ML estimates (not first-principles results).

With ML-HSE06 + SOC, we obtain for the Al₀.₈₁₂₅Ga₀.₁₈₇₅Sb–In₀.₀₆₂₅Ga₀.₉₃₇₅Sb heterointerface, pseudomorphic on GaSb(001) (remark: this method failed a lab check) a conduction band lineup (In₀.₀₆₂₅Ga₀.₉₃₇₅Sb measured from Al₀.₈₁₂₅Ga₀.₁₈₇₅Sb) of -0.5 eV.

Calculations on the InAs–Al₀.₂₅Ga₀.₇₅Sb heterointerface, pseudomorphic on GaAs(001) with ML-HSE06 + SOC (remark: this method failed a lab check) yield a conduction band lineup (Al₀.₂₅Ga₀.₇₅Sb measured from InAs) of 0.7 eV.

Calculations on the In₀.₄₃₇₅Ga₀.₅₆₂₅As–GaAs heterointerface, pseudomorphic on InAs(001) with ML-HSE06 + SOC (remark: this method failed a lab check) yield a conduction band lineup (GaAs measured from In₀.₄₃₇₅Ga₀.₅₆₂₅As) of 0.1 eV.

Calculations on the Si₀.₃₄₃₇₅Ge₀.₆₅₆₂₅–Si₀.₇₅Ge₀.₂₅ heterointerface, pseudomorphic on Si(001) with ML-HSE06 + SOC (remark: this method failed a lab check) yield a conduction band lineup (Si₀.₇₅Ge₀.₂₅ measured from Si₀.₃₄₃₇₅Ge₀.₆₅₆₂₅) of -0.2 eV.

Calculations on the In₀.₁₂₅Al₀.₅₆₂₅Ga₀.₃₁₂₅P–Al₀.₆₂₅Ga₀.₃₇₅As heterointerface, pseudomorphic on InP(001) with ML-HSE06 + SOC (remark: this method failed a lab check) yield a conduction band lineup (Al₀.₆₂₅Ga₀.₃₇₅As measured from In₀.₁₂₅Al₀.₅₆₂₅Ga₀.₃₁₂₅P) of 0.3 eV.

With ML-HSE06 + SOC, we obtain for GaAs/In0.6875Ga0.3125As0.5625P0.4375 on GaAs(001) (remark: this method failed a lab check) a conduction band lineup (In₀.₆₈₇₅Ga₀.₃₁₂₅As₀.₅₆₂₅P₀.₄₃₇₅ measured from GaAs) of -0.3 eV.

With ML-HSE06 + SOC, we obtain for the In₀.₁₈₇₅Ga₀.₈₁₂₅As₀.₃₁₂₅Sb₀.₆₈₇₅–GaAs₀.₈₇₅Sb₀.₁₂₅ heterointerface, pseudomorphic on InP(001) (remark: this method failed a lab check) a conduction band lineup (GaAs₀.₈₇₅Sb₀.₁₂₅ measured from In₀.₁₈₇₅Ga₀.₈₁₂₅As₀.₃₁₂₅Sb₀.₆₈₇₅) of -0.3 eV.

With ML-HSE06 + SOC, we obtain for the GaAs₀.₃₇₅P₀.₆₂₅–AlP heterointerface, pseudomorphic on GaAs₀.₁₂₅P₀.₈₇₅(001) (remark: this method failed a lab check) a conduction band lineup (AlP measured from GaAs₀.₃₇₅P₀.₆₂₅) of -0.6 eV.

With ML-HSE06 + SOC, we obtain for the In₀.₁₂₅Ga₀.₈₇₅As–Al₀.₀₆₂₅Ga₀.₉₃₇₅As₀.₄₃₇₅P₀.₅₆₂₅ heterointerface, pseudomorphic on Ge(110) (remark: this method failed a lab check) a conduction band lineup (Al₀.₀₆₂₅Ga₀.₉₃₇₅As₀.₄₃₇₅P₀.₅₆₂₅ measured from In₀.₁₂₅Ga₀.₈₇₅As) of 0.3 eV.

With ML-HSE06 + SOC, we obtain for In0.8125Ga0.1875As/In0.5Ga0.5As0.8125P0.1875 on InP(001) (remark: this method failed a lab check) a conduction band lineup (In₀.₅Ga₀.₅As₀.₈₁₂₅P₀.₁₈₇₅ measured from In₀.₈₁₂₅Ga₀.₁₈₇₅As) of 0.2 eV.

Calculations on the In₀.₂₅Al₀.₁₂₅Ga₀.₆₂₅As–Al₀.₆₂₅Ga₀.₃₇₅As heterointerface, pseudomorphic on GaAs(110) with ML-HSE06 + SOC (remark: this method failed a lab check) yield a conduction band lineup (Al₀.₆₂₅Ga₀.₃₇₅As measured from In₀.₂₅Al₀.₁₂₅Ga₀.₆₂₅As) of 0.4 eV.

Calculations on the CdS₀.₅₆₂₅Se₀.₄₃₇₅–In₀.₈₇₅Al₀.₁₂₅As₀.₇₅Sb₀.₂₅ heterointerface, pseudomorphic on GaP(001) with ML-HSE06 + SOC (remark: this method failed a lab check) yield a conduction band lineup (In₀.₈₇₅Al₀.₁₂₅As₀.₇₅Sb₀.₂₅ measured from CdS₀.₅₆₂₅Se₀.₄₃₇₅) of 0.1 eV.

With ML-HSE06 + SOC, we obtain for the In₀.₃₇₅Al₀.₆₂₅N–Al₀.₅Ga₀.₅N heterointerface, pseudomorphic on GaN(0001) (remark: this method failed a lab check) a conduction band lineup (Al₀.₅Ga₀.₅N measured from In₀.₃₇₅Al₀.₆₂₅N) of 1.0 eV.

Calculations on In0.0625Ga0.9375As0.125Sb0.875/In0.5Ga0.5P0.3125Sb0.6875 on InP(001) with ML-HSE06 + SOC (remark: this method failed a lab check) yield a conduction band lineup (In₀.₅Ga₀.₅P₀.₃₁₂₅Sb₀.₆₈₇₅ measured from In₀.₀₆₂₅Ga₀.₉₃₇₅As₀.₁₂₅Sb₀.₈₇₅) of -0.2 eV.

With ML-HSE06 + SOC, we obtain for the MgS₀.₁₂₅Se₀.₀₆₂₅Te₀.₈₁₂₅–In₀.₂₅Al₀.₁₂₅Ga₀.₆₂₅As₀.₁₈₇₅Sb₀.₈₁₂₅ heterointerface, pseudomorphic on ZnTe(001) (remark: this method failed a lab check) a conduction band lineup (In₀.₂₅Al₀.₁₂₅Ga₀.₆₂₅As₀.₁₈₇₅Sb₀.₈₁₂₅ measured from MgS₀.₁₂₅Se₀.₀₆₂₅Te₀.₈₁₂₅) of -0.8 eV.

Calculations on GaAs/In0.4375Ga0.5625As0.5P0.5 on Zn0.25Mg0.75S(001) with ML-HSE06 + SOC (remark: this method failed a lab check) yield a conduction band lineup (In₀.₄₃₇₅Ga₀.₅₆₂₅As₀.₅P₀.₅ measured from GaAs) of -0.1 eV.

Calculations on the MgSe–Zn₀.₆₂₅Cd₀.₃₇₅Se heterointerface, pseudomorphic on ZnSe(001) with ML-HSE06 + SOC (remark: this method failed a lab check) yield a conduction band lineup (Zn₀.₆₂₅Cd₀.₃₇₅Se measured from MgSe) of -0.8 eV.

Calculations on the Al₀.₁₈₇₅Ga₀.₈₁₂₅P–In₀.₃₁₂₅Al₀.₆₈₇₅As₀.₈₁₂₅P₀.₁₈₇₅ heterointerface, pseudomorphic on GaP(001) with ML-HSE06 + SOC (remark: this method failed a lab check) yield a conduction band lineup (In₀.₃₁₂₅Al₀.₆₈₇₅As₀.₈₁₂₅P₀.₁₈₇₅ measured from Al₀.₁₈₇₅Ga₀.₈₁₂₅P) of -0.4 eV.

Calculations on the In₀.₅Al₀.₁₈₇₅Ga₀.₃₁₂₅As–Al₀.₄₃₇₅Ga₀.₅₆₂₅As₀.₄₃₇₅Sb₀.₅₆₂₅ heterointerface, pseudomorphic on InP(001) with ML-HSE06 + SOC (remark: this method failed a lab check) yield a conduction band lineup (Al₀.₄₃₇₅Ga₀.₅₆₂₅As₀.₄₃₇₅Sb₀.₅₆₂₅ measured from In₀.₅Al₀.₁₈₇₅Ga₀.₃₁₂₅As) of 0.8 eV.

With ML-HSE06 + SOC, we obtain for the Al₀.₆₈₇₅Ga₀.₃₁₂₅N–ZnO heterointerface, pseudomorphic on Al₀.₁₈₇₅Ga₀.₈₁₂₅N(0001) (remark: this method failed a lab check) a conduction band lineup (ZnO measured from Al₀.₆₈₇₅Ga₀.₃₁₂₅N) of -1.2 eV.

Calculations on the Al₀.₉₃₇₅Ga₀.₀₆₂₅Sb–Hg₀.₃₁₂₅Mg₀.₆₈₇₅S₀.₅Te₀.₅ heterointerface, pseudomorphic on InAs(001) with ML-HSE06 + SOC (remark: this method failed a lab check) yield a conduction band lineup (Hg₀.₃₁₂₅Mg₀.₆₈₇₅S₀.₅Te₀.₅ measured from Al₀.₉₃₇₅Ga₀.₀₆₂₅Sb) of -0.8 eV.

With ML-HSE06 + SOC, we obtain for the ZnSe–ZnTe heterointerface, pseudomorphic on GaAs(001) (remark: this method failed a lab check) a conduction band lineup (ZnTe measured from ZnSe) of 0.5 eV.

Calculations on the In₀.₈₁₂₅Al₀.₁₈₇₅As–Si₀.₁₅₆₂₅Ge₀.₈₄₃₇₅ heterointerface, pseudomorphic on AlAs(110) with ML-HSE06 + SOC (remark: this method failed a lab check) yield a conduction band lineup (Si₀.₁₅₆₂₅Ge₀.₈₄₃₇₅ measured from In₀.₈₁₂₅Al₀.₁₈₇₅As) of 0.3 eV.

Calculations on the In₀.₁₂₅Ga₀.₈₇₅N–In₀.₃₁₂₅Al₀.₁₈₇₅Ga₀.₅N heterointerface, pseudomorphic on Al₀.₃₇₅Ga₀.₆₂₅N(0001) with ML-HSE06 + SOC (remark: this method failed a lab check) yield a conduction band lineup (In₀.₃₁₂₅Al₀.₁₈₇₅Ga₀.₅N measured from In₀.₁₂₅Ga₀.₈₇₅N) of -0.3 eV.